AgVSeO$_6$ (P312) by ML-r²SCAN+SOC -> conduction spin splitting 0.0 meV
La(SeH)$_3$ (P6$_3$/m) by ML-r²SCAN+SOC -> conduction spin splitting 0.0 meV
InHfPSe5 (C2/m) by ML-r²SCAN+SOC -> conduction spin splitting 0.0 meV
Ca$_2$Mg(BO$_3$)$_2$ (C2/m) by ML-r²SCAN+SOC -> conduction spin splitting 0.0 meV